# Approximate values from a learned model (not calculations)

Calculations on RhAsS4 (C2/m, monoclinic) with ML-r²SCAN+rVV10 yield a bulk modulus of 49.0 GPa.
Calculations on the hexagonal NaO(10-10)/orthorhombic perovskite BaTiO3(100) interface, coincidence cell 2 with ML-r²SCAN+rVV10 with HSE06 band edges yield a VBO (NaO relative to BaTiO3) of 0.74 eV.
Calculations on the Al_Ni + Ni_Al antisite pair in Al5Co6Ni (Cmmm, orthorhombic) (charge: 0) with ML-r2SCAN yield a close anti-site pair energy of 0.17 eV.
With an ML model of a dielectric-dependent hybrid + SOC, we obtain for β-Al0.75In0.5Ga0.75O3/β-(Al0.125Ga0.875)2O3 on β-Al0.5Ga1.5O3(010) (remark: this method failed a lab check) a VBO (β-Al0.75In0.5Ga0.75O3 relative to β-Al0.25Ga1.75O3) of 0.06 eV.
Calculations on amorphous Si12As52Te16S20 with ML-r²SCAN+D3 (remark: a learned potential made the glass) yield an estimated band gap excluding tail states of 1.45 eV.
Calculations on SnMgAs2 (I-42d, tetragonal) with ML-HSE06 with spin-orbit coupling where it matters, over all directions yield an average electron effective mass of 0.102 m0.
Calculations on β-Al0.75In0.25GaO3/β-(Al0.75Ga0.25)2O3 on β-Ga2O3(001) with an ML model of a dielectric-dependent hybrid + SOC (remark: this method failed a lab check) yield a VBO (β-Al0.75In0.25GaO3 relative to β-Al1.5Ga0.5O3) of 0.25 eV.
Calculations on amorphous 61.3In2O3·38.7HfO2 with ML-r²SCAN+rVV10 (remark: a learned potential made the glass) yield an E of 115 GPa.
With ML-r²SCAN+rVV10 with HSE06 band edges, we obtain for selenium on the antimony site (Se_{Sb}) in CdSb2Se2S2 (R-3m, rhombohedral) (remark: further charges may be stable) an acceptor ionization energy (0/-) of 0.28 eV.
Calculations on amorphous Si0.54B0.46O1.057N0.475 with ML-r2SCAN (remark: a learned potential made the glass) yield a low-frequency dielectric constant of 4.47.
Calculations on C5H11NNiO7S (P2_1, monoclinic) with ML-r²SCAN+rVV10 yield an average electron effective mass of 23.6 m0.
Calculations on Ra5P8 (C2/m, monoclinic) with ML-r²SCAN+rVV10 yield a direction-averaged phonon thermal conductivity of the isotopically pure crystal at room temperature from the Boltzmann transport equation with r2SCAN of 0.96 W/(m·K).